| Formula | Space group | Case | Theory | Remark | (0/-) level relative to the valence band maximum [eV] |
|---|---|---|---|---|---|
| monoclinic V₄SmLa₃O₁₆ | P2₁/c, no. 14 | F at the O position | ML-r2SCAN with HSE06 band edges | further charges may be stable; 4f levels left out | 4.72 |
| hexagonal Rb₂Si₄O₉ | P6̄2m, no. 189 | O monovacancy | ML-r2SCAN+rVV10 with HSE06 band edges | further charges may be stable | 6.01 |
| Cu2HgSiTe3S | Cm | As on S's site | ML-DFT-HSE06 | further charges may be stable | 0.14 |
| ScNiSb | F-43m | Ge on Sb's site | ML-r2SCAN with HSE06 band edges | further charges may be stable | 0.01 |